# A fitted model's guesses for real and hypothetical materials (not calculations)

With ML-r²SCAN+rVV10, we obtain for Y2Te3 (Fddd) a mean lattice thermal conductivity with one isotope of each element at 300 K by the Boltzmann equation in r2SCAN of 2.9 W/(m K). With ML-r²SCAN with HSE06's shift, we obtain for amorphous B64Nb17Ge10Al9 oxide (remark: a learned potential made the glass; this method failed a lab check) a predicted Tauc gap of 4.8 eV.